Estimates, from a fitted model

Columns: ML-estimated C11 [GPa]; ML-estimated Debye temperature [kelvins]
YbPbI5 | 26.8, 100
SrBi3BrF10 | 100, 240
Sc3GaO6 | 320, 640
Cu1.92O0.96N0.09F0.03 | 119, 200
YCo2B2C | 307, 530
Sn0.1Si0.9C0.94 | 441, 960
Ni0.04Fe1.937P0.014O3 | 315, 570
Yb2B4SiO11 | 278, 570
Na3ScCl6 (P-31c, #163) | 34.0, 250
TmTaO4 | 315, 400
La1.76Sr0.24CuO4 | 248, 420
Sr9Mn3Cr2Sb6O30 | 212, 440
MnF4 | 54, 310
Cs3Cu | 6.9, 60
Mo3Sb4.12S2.88 | 170, 310
NiRuRh | 390, 460